To the reader: each result here is what a machine-learned model estimates the named functional would give, not a calculation or measurement. Some random noise has been added.

The surrogate HSE06 number for the association energy for neutral defects (> 0 is attractive) of a defect pair of a vacancy on the titanium sublattice and titanium-site beryllium (VTi–BeTi) in anatase TiO<sub>2</sub> is -0.5 eV.
The surrogate r2SCAN functional places the best-site segregation energy (interface minus semiconductor interior) for one Cr atom in an interstitial position located at the Si (100)/a-ErLaO$_{3}$ boundary (remark: an idealized interface; a learned potential made the glass) at -4.89 eV.
The surrogate r2SCAN relaxed work of separation for V (110) bonded to V-terminated V$_{2}$AlC (0001) with an amount of B equivalent to 1/3 ML in between (remark: not checked against measurements) is about 5.8 J/m2.
For a Fe–Pt defect pair (Fe(i)–Pt(i)) in alpha-quartz silicon(IV) oxide, the binding energy (positive if they attract) (between neutral defects) at the surrogate HSE06 level of theory is about 2.0 eV.
